Estimated by a model fitted to DFT

- orthorhombic YGe3 (010)/pyrite CuS2 (100): ML-r²SCAN+rVV10 work of separation 2.3 J/m²
- cubic HfB12 (110)/cubic Ba3SnO (110): ML-r²SCAN+rVV10 work of separation 2.1 J/m²
- hexagonal NbAu2 (11-20)/hexagonal PtSn (10-10): ML-r²SCAN+rVV10 work of separation 2.4 J/m²
- Ni (111)/Li3PO4 (110) stack: ML-r²SCAN+rVV10 (remark: this method failed a lab check: a work of adhesion's change between two substrates) work of separation 0.7 J/m²
- P63/mmc Sm(0001) on Cmc21 Si2N2O(100): ML-r²SCAN+rVV10 (remark: this method failed a lab check: work of separation) work of separation 3.3 J/m²
- P4/mmm NbRu(111) on I4/m Hf5Te4(110): ML-r²SCAN+rVV10 work of separation 2.6 J/m²
- β-MoTe2 (001)/t-HfO2 (100): ML-r²SCAN+rVV10 (remark: this method failed a lab check: work of separation) work of separation 0.4 J/m²
- hexagonal Zr (10-11)/orthorhombic PtSi (011): ML-r²SCAN+rVV10 work of separation 4.1 J/m²
- tetragonal ZnGa2Se4 (100)/tetragonal ZnGeP2 (100): ML-r²SCAN+rVV10 work of separation 1.5 J/m²
- tetragonal CrO2 (100)/tetragonal YPO4 (100): ML-r²SCAN+rVV10 (remark: this method failed a lab check: work of separation) work of separation 1 J/m²
- tetragonal CrO2 (110)/α-Al (110): ML-r²SCAN+rVV10 work of separation 3.2 J/m²
- Pm-3m TmTl(110) on R-3m NaLuS2(10-14): ML-r²SCAN+rVV10 (remark: this method failed a lab check: work of separation) work of separation 1.1 J/m²
- cubic HfN (100)/hexagonal NbAu2 (10-11): ML-r²SCAN+rVV10 work of separation 2.6 J/m²
- B1 LiF (100)/orthorhombic CsS (010): ML-r²SCAN+rVV10 work of separation 0.2 J/m²
- Pmmn Cu3Ge(100) on Pm-3m AuZn(110): ML-r²SCAN+rVV10 work of separation 2.3 J/m²
- hexagonal Dy (10-11)/tetragonal W2B (101): ML-r²SCAN+rVV10 work of separation 3.8 J/m²
- Imm2 SrSi6N8(100) on F-43m BP(110): ML-r²SCAN+rVV10 work of separation 2.1 J/m²
- P63/mmc LiO(0001) on R-3c LaAlO3(0001): ML-r²SCAN+rVV10 work of separation 1.2 J/m²
- hexagonal YCu5 (11-21)/hexagonal Co (0001): ML-r²SCAN+rVV10 work of separation 3.3 J/m²
- I41/a AgTcO4(001) on P42/nmc ZrO2(100): ML-r²SCAN+rVV10 work of separation 0.9 J/m²
- rhombohedral BaNiF6 (11-20)/cubic AlAs (110): ML-r²SCAN+rVV10 work of separation 2.1 J/m²
- Ir (111)/Ti2N (110) stack: ML-r²SCAN+rVV10 (remark: this method has passed no lab check, and failed one on pairs that react) work of separation 4.5 J/m²
- Pd(111) on RhSi(001) (FeSi structure): ML-r²SCAN+rVV10 (remark: this method has passed no lab check, and failed one on pairs that react) work of separation 3.6 J/m²
- face-centered cubic Rh (111)/tetragonal Ba2ZnN2 (001): ML-r²SCAN+rVV10 (remark: this method failed a lab check: work of separation) work of separation 1.4 J/m²
- Pd(001) on RuB2(210) (ruthenium diboride structure): ML-r²SCAN+rVV10 (remark: this method has passed no lab check, and failed one on pairs that react) work of separation 4 J/m²
- cubic ZrN (100)/trigonal MgI2 (01-11): ML-r²SCAN+rVV10 (remark: this method failed a lab check: work of separation) work of separation 0.6 J/m²
- Pmn21 Cu2ZnSiS4(010) on Pmn21 AgCu2PS4(010): ML-r²SCAN+rVV10 work of separation 0.8 J/m²
- bct In (101)/cubic BeS (100): ML-r²SCAN+rVV10 (remark: this method failed a lab check: work of separation) work of separation 0.7 J/m²
- P4/mmm FeNi(001) on Imm2 SrSi6N8(010): ML-r²SCAN+rVV10 (remark: this method failed a lab check: work of separation) work of separation 3.1 J/m²
- P21/c Pd7Se2(001) on Pm-3m LuPd(100): ML-r²SCAN+rVV10 work of separation 4.3 J/m²
- cubic TbHg (100)/C49 ZrSi2 (001): ML-r²SCAN+rVV10 work of separation 2.8 J/m²
- Im-3m Nb(110) on P6/mmm MgB2(0001): ML-r²SCAN+rVV10 work of separation 7 J/m²